Li4BaN2 (I41/amd)
functional: ML-r²SCAN and HSE06
high-frequency relative permittivity: 5.37

Zn3Cd7Te7S3 (P1)
functional: ML-HSE06, on the structure from r²SCAN+rVV10
electronic contribution to the relative permittivity at the HSE06 level: 6.83

YFeO3 (P4/nmm)
functional: ML-r²SCAN
r2SCAN electronic dielectric constant: 5.51

CsICl2 (cesium dichloroiodide) (R-3m)
functional: ML-r²SCAN
r2SCAN electronic dielectric constant: 3.25

In2Se5 (C2/c)
functional: ML-HSE06
high-frequency relative permittivity: 7.55

Ca3Mg2Fe(CO3)6 (P-1)
functional: ML-HSE06
high-frequency relative permittivity: 2.68

Ag6O(TeO3)2 (R-3m)
functional: ML-r²SCAN
r2SCAN electronic dielectric constant: 5.61

TbSb3S6 (P21/m)
functional: ML-HSEsol
high-frequency relative permittivity: 8.8

K3SbS4 (potassium thioantimonate) (P-421c)
functional: ML-r²SCAN
r2SCAN electronic dielectric constant: 3.72

NaCuSbO4 (Imma)
functional: ML-r²SCAN and HSE06
high-frequency relative permittivity: 3.40

La2HfO5 (C2/c)
functional: ML-HSE06
high-frequency relative permittivity: 4.05

Al2TiO5 (C2/m)
functional: ML-r²SCAN+U and HSE06
high-frequency relative permittivity: 3.65

Ba4CoBiO8 (Cmmm)
functional: ML-HSE06
high-frequency relative permittivity: 4.53

Sr2ScSb3Se8 (C2/m)
functional: ML-r²SCAN
high-frequency relative permittivity: 10.3

SrCuSBr (P4/nmm)
functional: ML-HSE06
high-frequency relative permittivity: 4.71

Rb2SiTe5 (I4/mcm)
functional: ML-r²SCAN
r2SCAN electronic dielectric constant: 8.6

RaMgHfTe4 (I-4)
functional: ML-r²SCAN
r2SCAN electronic dielectric constant: 5.84

Ge3MoO9 (P1)
functional: ML-r²SCAN
high-frequency relative permittivity: 3.42

Sr5SnTe6 (R3m)
functional: ML-r²SCAN
high-frequency relative permittivity: 6.80

NaAuH2 (R-3m)
functional: ML-HSE06
high-frequency relative permittivity: 4.54

Sr3In8Ga6Se12S10 (C2/c)
functional: ML-r²SCAN
r2SCAN electronic dielectric constant: 6.27

KSb2(PO4)(SO4)2 (R3)
functional: ML-r²SCAN
high-frequency relative permittivity: 2.94

La6Y3AlSi6O27 (Cmc21)
functional: ML-r²SCAN
r2SCAN electronic dielectric constant: 3.45

Nb2IF4 (Im-3m)
functional: ML-HSE06
high-frequency relative permittivity: 4.49

H7C6BrO3 (P1)
functional: ML-r²SCAN
r2SCAN electronic dielectric constant: 2.75

BaSr2Zn7O10 (P3m1)
functional: ML-r²SCAN
high-frequency relative permittivity: 4.06

CaMg7Hg7Te2S14 (P-1)
functional: ML-HSE06
high-frequency relative permittivity: 5.61

BeMgSn2As4 (P-1)
functional: ML-r²SCAN and r²SCAN+rVV10
high-frequency relative permittivity: 11.2

Cr4WO12 (C2/c)
functional: ML-r²SCAN+U and HSE06
high-frequency relative permittivity: 4.79

Mg3UN4 (Cmmm)
functional: ML-r²SCAN
high-frequency relative permittivity: 6.82

CaCuInTe3 (P1)
functional: ML-HSE06
high-frequency relative permittivity: 7.66

TlThCuAs2S5 (P-1)
functional: ML-r²SCANh
high-frequency relative permittivity: 6.66